Formula; Space group; Method; Remark; Result
1L-Bi₂Se₃ supported on Ca₂N; -; ML-r2SCAN+rVV10 with HSE06 band edges; this method failed a lab check; Schottky barrier height for electrons -0.7 eV
cobalt-zirconium-phosphorus glass (66 at.% Co, 14 at.% Zr and 20 at.% P); -; ML-r2SCAN meta-GGA; a learned potential made the glass; material density 7.8 g/cc
Ho₂MnGe₆; Cmce; ML-r2SCAN meta-GGA; -; plasma frequency 2.7 eV
Ge₄H₄IBr₃; P1; ML-HSE06 hybrid DFT; -; optical dielectric constant 5.2